Machine-learning estimates for real and hypothetical materials (not simulated directly)

## Ca3Cl2Co2O4 [#1]
ML-r2SCAN+U results
C44: 31.5 GPa

## CuGa2Ti [#15]
ML-r2SCAN results
C44: 77.9 GPa

## F6Mn2Ni [#147]
ML-r2SCAN+U+rVV10 results
C44: 37.6 GPa

## Ag3Mg2Pd2 [#12]
ML-r2SCAN results
C44: 47.8 GPa